Surrogate-model predictions

We ran surrogate HSE on oxygen-site selenium next to hafnium-site lithium in m-HfO2 (remark: shallow levels aren't counted) and found that its (-/+) defect level below the bottom of the conduction band is 3.29 eV.